At the ML-r2SCAN + SOC level, Cs2HBr7 (space group I4/mmm, no. 139) shows a valence-band spin-splitting coefficient α of 0.0000 eV Å.
At the ML-r2SCAN + SOC level, La5Ca5Sb3Te5As2 (space group R3m, no. 160) shows a valence-band spin-splitting coefficient α of 0.1079 eV Å.
According to ML-r2SCAN + SOC, C14H16CdNb2O6S (space group C2/c, no. 15) has a valence-band spin-splitting coefficient α of 0.0000 eV Å.
At the ML-r2SCAN + SOC level, Tl2ScRb3Se3S3 (space group P-1, no. 2) shows a valence-band spin-splitting coefficient α of 0.0000 eV Å.
At the ML-r2SCAN + SOC level, BeCaSi2S6 (space group P4/nbm, no. 125) shows a valence-band spin-splitting coefficient α of 0.0000 eV Å.
At the ML-r2SCAN + SOC level, Hf3Ra2O8 (space group C2/m, no. 12) shows a valence-band spin-splitting coefficient α of 0.0000 eV Å.
At the ML-r2SCAN + SOC level, Bi2CaLi4 (space group R-3m, no. 166) shows a valence-band spin-splitting coefficient α of 0.0000 eV Å.
At the ML-r2SCAN + SOC level, Rb3Si2As3Cl6O9 (space group Pnma, no. 62) shows a valence-band spin-splitting coefficient α of 0.0000 eV Å.